ML-r²SCAN gives La4Fe2O9 in P21/c, No. 14 an effective hole mass of 14 m_e.
ML-r2SCAN+rVV10 predicts that C15H15N3O5S in P-1 has an effective hole mass of 10 m_e.
ML-r²SCAN predicts that NdAgSnP6O19 in P1 has an effective hole mass of 24 m_e.
ML-r²SCAN gives LiCdSiO3(OH) in P21, No. 4 an effective hole mass of 4 m_e.
ML-r2SCAN+rVV10 predicts that Fr2ThBr4F2 in C2/m has an effective hole mass of 2.2 m_e.
ML-r2SCAN+U gives SrAl2VO6 in C2/c, No. 15 an effective hole mass of 13 m_e.
ML-r²SCAN gives LaHf8Sc7Ga8O40 in Cmm2, No. 35 an effective hole mass of 2.7 m_e.
ML-r²SCAN predicts that SrHfAs2O8 in P-3m1, No. 164 has an effective hole mass of 4 m_e.
ML-r²SCAN predicts that CsYCdSe3 in Cmcm, No. 63 has an effective hole mass of 0.8 m_e.
ML-r2SCAN+rVV10 predicts that Be4Te3Se in Pmm2 has an effective hole mass of 0.4 m_e.
ML-r2SCAN+rVV10 predicts that CsCu2BrCl2 in P21/m, No. 11 has an effective hole mass of 9 m_e.
ML-r2SCAN+rVV10 predicts that C10H13NO3 in P-1, No. 2 has an effective hole mass of 9 m_e.
ML-r2SCAN+rVV10 gives B14H15ClSb4O in P-1 an effective hole mass of 5 m_e.
ML-r²SCAN predicts that RbNa2AlF6 in P21/c, No. 14 has an effective hole mass of 30 m_e.
ML-r2SCAN+rVV10 gives RbKSP2 in Cc an effective hole mass of 4 m_e.
ML-r2SCAN+rVV10 gives K3RbLaSn3PbBr15 in P-31c an effective hole mass of 2.1 m_e.
ML-r2SCAN+U predicts that NaCrTi2O6 in C2/c, No. 15 has an effective hole mass of 14 m_e.
ML-r2SCAN+rVV10 predicts that K3SF in Pm-3m, No. 221 has an effective hole mass of 1.9 m_e.
ML-r²SCAN gives Tm2Sn2O7 (thulium stannate) in P41212, No. 92 an effective hole mass of 8 m_e.
ML-r2SCAN+rVV10 gives Rb3SeS2 in Immm, No. 71 an effective hole mass of 2.7 m_e.
ML-r²SCAN predicts that Y6FeSn2S14 in P31c has an effective hole mass of 16 m_e.
ML-r²SCAN gives K6CuSi2O8 in P-1, No. 2 an effective hole mass of 28 m_e.
ML-r2SCAN+rVV10, averaged at 300 K gives Mg2TeS in P-4m2 a ⟨m_h*⟩ of 0.9 m_e.
ML-r2SCAN+rVV10 gives C15H17SO2 in P-1, No. 2 an effective hole mass of 8 m_e.